formula, space group, theory, remark, result
"amorphous titanium-boron-carbon (8 at.% Ti, 52 at.% B and 40 at.% C, density 1.833 g/cm³)", -, ML-r2SCAN+rVV10, a learned potential made the glass, Young's modulus 179 GPa
"amorphous germanium-silicon-selenium-sulfur (19 at.% Ge, 25 at.% Si, 40 at.% Se and 16 at.% S)", -, an ML model of a learned potential, -, density 3.25 g/cm³
Ag(111)/Nb₂O₅(100) interface, -, ML-r2SCAN+rVV10, this method failed a lab check, work of separation 0.66 J/m²
C12H14O4S, C2/m, ML-r2SCAN+rVV10, -, mean electron mass 5.2 electron masses